W<sub>2</sub>Ba<sub>4</sub>LiN<sub>7</sub> [P2/c] was studied in ML-r²SCAN, where its estimated bandgap energy equals 2.4 eV.

Within ML-BEEF-vdW, on RPBE's structures, the (010) surface of Sc2Zn3 [Cmcm] is found to have an adsorption energy ΔE_O calculated with the BEEF-vdW functional of -2.5 eV.

a film of P-31m BaSb<sub>2</sub>O<sub>6</sub>(10-11) on P4/nmm WO<sub>3</sub>(001) was studied in ML-r2SCAN+rVV10 with HSE06 band edges, where its valence band offset E<sub>v</sub>(film) − E<sub>v</sub>(substrate) equals -0.2 eV.

The (110) surface plane of MnCu<sub>2</sub>SiO<sub>4</sub> [I-42m] was studied in ML-r²SCAN, where its VBM depth below vacuum equals 4.7 eV.

Ba<sub>4</sub>SiTe<sub>2</sub> [I-42d] was studied in ML-r²SCAN, where its effective mass of a hole (m*<sub>h</sub>) equals 1.4 mₑ.

Within ML-r²SCAN, the (110) surface plane of RhKGe [P2<sub>1</sub>3] is found to have a work function of 2.3 eV.

Within ML-r²SCAN, the (103) surface plane of Ga<sub>2</sub>Au<sub>7</sub>AgSb<sub>2</sub> [I4/mmm] is found to have a work function of 4.6 eV.

Within ML-r²SCAN, the palladium–silicon anti-site defect pair in PdLaSi<sub>3</sub> [I4mm] (charge: 0) is found to have an energy required to interchange two atoms on nearby lattice sites of 0.4 eV.

amorphous Si74Mg26 oxynitride with 44% N was studied in ML-r2SCAN+rVV10 (remark: a learned potential made the glass), where its formation energy per atom (E<sub>form</sub>) equals -2.1 eV/atom.

LuPdGa2 [Cmcm] was studied in ML-r²SCAN, where its G-modulus equals 56 GPa.

Cu<sub>5</sub>Zr<sub>5</sub>SbAs [P2<sub>1</sub>3] was studied in ML-r2SCAN+rVV10, where its G-modulus equals 62 GPa.

ordered Mg<sub>0.5</sub>Zn<sub>0.5</sub>Ag<sub>3</sub> [P-6m2] was studied in ML-r²SCAN, where its ΔH<sub>f</sub> equals -0.1 eV/atom.